| Formula | Space group | Case | Method | Remark | Result |
|---|---|---|---|---|---|
| K2RbIrBr6 | P-1 | - | ML-r2SCAN+rVV10 | - | mean electron mass 1.3 electron masses |
| amorphous SiO2/HfO2 with an oxide layer of 50% Gd and 50% Pm | - | - | ML-r2SCAN meta-GGA | a learned potential made the glass; this method failed a lab check; the HfO2 is largely crystalline | threshold shift -0.51 V |
| Sr2GaUO6 | P21/c | - | ML-HSE06 hybrid DFT | - | estimated band gap 4.0 eV |
| body-centered cubic tungsten | - | dilute limit of Ga doping | ML-r2SCAN meta-GGA | - | heat of solution from its element 0.7 eV |